Predictions of a model fitted to DFT for known or invented materials:

Task: estimate the ML-r²SCAN with hybrid band edges result for the Si/a-Hf2Sc2O7 interface (remark: a learned potential made the glass; this method failed a lab check).
Answer: electron barrier 1.52 eV

Task: estimate the ML-r²SCAN with hybrid band edges result for amorphous Ba0.8Lu0.2O1.1 on 4H-SiC (remark: a learned potential made the glass; this method failed a lab check).
Answer: electron barrier -0.40 eV

Q: What does ML-DFT-HSE06 give for the sulfur self-interstitial in Bi1 F1 S1 in #129 (remark: further charges may be stable)?
A: The transition level above valence band (+1/0) is 0.82 eV.

Task: estimate the ML-DFT-r2SCAN result for a (021)-oriented surface of Ge4 Ni1 S1 Ti3 in #47.
Answer: surface energy 1.12 J/m2